Estimates, from a fitted model

Each compound, then its ML-estimated hardness [GPa]
NdMgSn2 | 2.38
AgAuCuPdPt (space group Fm-3m) | 2.76
B4Ce3 | 9.4
BaCo3Fe2 | 3.94
Cd2CeGe2 (space group P4/mmm) | 2.35
Bi1.37Sn0.0275Sb0.5225Pt | 4.64
Ge2CS | 5.2
Au4Li9 | 1.01
H2Li2S2Se3Zn3 | 1.86
Br2I3Na2Tb | 0.65
In5Lu3O12 | 10.2
BIr3 | 11.2
Co2FeSi2 | 9.8
PbHf0.24Ti0.76Fe0.006O3 | 4.84
Pd0.96Cd0.02Bi0.82Sb0.2Ag0.03Se0.94S0.02 | 3.07
Zn7.2Mn0.8Cu5 (space group I-43m) | 5.3
K1.491Sr0.998Ce0.001P0.51O4 | 3.07
PtSn0.85Sb0.096Cd0.024Bi0.035 | 5.8
Zr2Sb2Ru3 | 7.0
Sb2Si | 2.85
Al6Ir (space group Cmcm) | 6.0
NiO7P2Zn | 7.8
Mo2.06O2.7S0.3 (space group P21/m) | 10.9
B3Ir7 | 10.0
Ta0.97W0.03N | 27.8
Se4Te5 | 0.89
As2Ge2O | 4.71
Yb2MoGe4 | 5.01
palladium(IV) chloride | 1.22
Co5LaO9 (space group P21/c) | 12.2
Fe5IO7 | 6.3
Al4Cr3 | 5.2